Approximate values: calculated results with some random noise added.

The approximate r²SCAN (VASP, unrelaxed, k points: 2) functional places the shift of the electron barrier for a substitutional phosphorus impurity at the amorphous-Ni<sub>0.50</sub>Si<sub>0.50</sub>-on-Si contact (sample 2, atomic plane 1, Si site 3, first shell of 2 Ni and 2 Si) at -0.22 eV.
For Mg migration by the vacancy mechanism in Au (Fm-3m, fcc, on Au's site, paired with a vacancy of Au), approximate r2SCAN gives the migration barrier (in all three dimensions) as 0.1 eV.
The approximate HSE06 value of the binding energy (positive if they attract) (Fermi level at the conduction band's bottom) for Y on Sn's site next to Y on Sn's site in alpha-SnO (P4/nmm) is 0.78 eV.
Q: What is the approximate r²SCAN (Ansatz, on a learned potential's structure, mesh ang: 32) segregation energy per defect for a Σ11(332) grain boundary in Rh, second form, with C in hole 1 and S for its roomy atom and C for its tight atom? A: -0.52 eV.
For a 9-fold supercell of the cobalt Σ3(111) grain boundary containing interstitial nitrogen at position 1, the segregation energy per defect expected from approximate r²SCAN (Ansatz, mesh ang: 32) is -0.2 eV.
The approximate HSE06 transition level below conduction band (+3/+2) for the N-Y pair (N<sub>O</sub>–Y<sub>Hf</sub>) in monoclinic HfO<sub>4</sub>Zr (Pc, alloy in an ordered configuration) is about 4.0 eV.
Result for the Zn-vacancy pair (Zn<sub>Al</sub>–V<sub>N</sub>) in AlN, approximate r2SCAN level, transition level above valence band (-1/-2): 4.68 eV.
